# Properties predicted by machine learning for possibly hypothetical materials (not simulated directly)

Compound, Theory, Remark, Result
a-Te29S71, ML-HSE06, a learned potential made the glass, predicted gap without tail states 1.94 eV
amorphous La58Si37Ti5 oxynitride with 40% N, ML-HSE06, a learned potential made the glass, predicted gap with tail states 3.68 eV
a-(TeO2)0.942(Ta2O5)0.058, ML-HSE06, a learned potential made the glass, predicted gap with tail states 3.32 eV
amorphous As49Mg30Ta21 oxide, ML-r²SCAN, a learned potential made the glass, predicted gap with tail states 3.59 eV